Throughout this document, values are a machine-learned model's estimates of what the named functional would produce, not calculations or measurements. Some random noise has been added.

Note that the estimated HSE06 defect-pair binding energy (all species neutral, positive for attraction) for Hf substituting for Ge and a vacancy on the Ge sublattice side by side in quartz-type GeO2 is 3.0 eV.
The estimated HSE06 result for the binding energy (cost of moving the two defects far apart, all species neutral) of a defect pair in SnO (P4/nmm) with Co occupying one Sn site next to a single La atom replacing Sn is about 0.2 eV.
With the estimated HSE06 functional, the pair binding energy (neutral charge states, negative if unbound) for interstitial C and C occupying one O site side by side in SiO2 works out to about 3.72 eV.
According to estimated HSE06, the pair stabilization energy (energy saved by combining two neutral defects into a neutral complex) for bixbyite In2O3 with an interstitial Hf atom sitting right next to the P-on-O substitution equals about 1.38 eV.
Question: For an empty N lattice site and a single Fe atom replacing Si in adjacent positions in the Si3N4 (P63/m) lattice, what is the binding energy (energy released when two neutral defects form a neutral pair) in estimated HSE06? Answer: 4.7 eV.
Our estimated HSE06 estimate of the pair binding energy (neutral charge states, negative if unbound) for the nearest-neighbour configuration of the Se-on-O substitution and Mo at an interstitial site in monoclinic HfO2 is 0.43 eV.
